Rough figures, taken from calculations and perturbed at random

We ran approximate HSE06 on S_int with charge 0 in Si2N2O (orthorhombic) and found that its migration barrier (along [0 0 1]) is 0.54 eV.
When strontium in place of one hafnium atom beside niobium substituting for hafnium in monoclinic HfO2 (space group P21/c) is calculated with approximate HSE06 (remark: the host may rearrange around Nb_Hf–Sr_Hf(+2); a lower state of Nb_Hf–Sr_Hf(+2) may be missing; the host may rearrange around Nb_Hf–Sr_Hf(+1)), the thermodynamic charge transition level (+2/+1) from the valence band is 0.28 eV.
We ran approximate r2SCAN on vacancy-mediated Cu diffusion in Ir (space group Fm-3m) (fcc, on Ir's site, paired with a vacancy of Ir) and found that its migration barrier (in all three dimensions) is 2.44 eV.
We ran approximate HSE06 on F on O's site next to interstitial H in theta-Al2O3 and found that its distance of the 0/-2 level below the conduction band is 0.52 eV.
We ran approximate HSE06 on the Sc_Si-V_Si complex in 4H-SiC (remark: Sc_Si–v_Si(-3) can rearrange into a lower defect; Sc_Si–v_Si(-4) may not be converged; Sc_Si–v_Si can rearrange into a lower defect) and found that its location of ε(-3/-4) above the valence band edge is 3.19 eV.
When a nearest-neighbor pair of interstitial F and As on the Si site in α-quartz SiO2 (space group P3221) is calculated with approximate HSE06 (remark: F_i can rearrange into a lower defect), the charge-conserving binding energy for As_Si(+1) + F_i(-1) → As_Si–F_i(0) is 2.05 eV.
We ran approximate HSE06 on the W_Hf-V_Zr complex in HfZrO4 (space group Pc) (an ordered alloy) (remark: some electrons of W_Hf–v_Zr(-7) may be the host's own; W_Hf–v_Zr(-7) may not be converged; a level of W_Hf–v_Zr may be missing) and found that its CBM-referenced depth of ε(-4/-7) is 0.36 eV.
When Si occupying one B site immediately neighbouring Mg occupying one B site in hexagonal BN is calculated with approximate HSE06 (remark: the host may rearrange around Mg_B–Si_B(-1)), the transition level above valence band (0/-1) is 3.88 eV.